Estimates, from a fitted model

Columns: ML-estimated forbidden gap [eV]; ML-estimated formation enthalpy [eV/atom]
Na₇Cu₃₆Te₂₂: 0.74 -0.28
As₂Se₂.₉₄Te₀.₀₆: 1.8 -0.16
Zn₁.₆₄Cd₁.₃₆P₂: 1.0 -0.29
Li₀.₁Zn₁.₄₄Ge₀.₅₆Ga₀.₉N₃: 2.8 -0.45
FeCuIO (P4/nmm): 2.1 -0.80
Sn₀.₈₃Al₀.₁₇O₂: 4.1 -2.1
Tl₀.₉₆Cs₀.₀₄I: 2.7 -0.68
Cu₀.₉₄Ag₀.₀₆AlCl₄: 4.3 -1.5
Ba₀.₂Sr₀.₈GeF₆: 8.7 -3.3
Cs4Si9S9: 2.5 -0.8
PtCo₀.₂₅Mn₀.₇₅O₂: 1.4 -1.3
BaGa₂Te₃.₈O₀.₂: 1.4 -1.0
SbSeCl: 2.0 -0.56
CsCeAlS4: 2.8 -1.9
SbTeBr: 1.4 -0.33
Ni₀.₁₂Cu₁.₈₈O (No. 224): 2.4 -0.63
HfS₀.₃₃Se₁.₆₇: 1.3 -1.5
Mg₂MoTeS₇: 2.0 -0.8
Na₂CdSnO₄: 3.5 -1.8
AgCd₂Ga₀.₂B₀.₈S₄: 2.4 -0.58
Ca0.7Mn0.3CO3: 4.9 -2.3
Ag₀.₉₈Cu₀.₀₂BiPbSe₃: 0.30 -0.33
Ba2H2S2O7: 6.8 -2.1
SrCrSn: 0.20 -0.38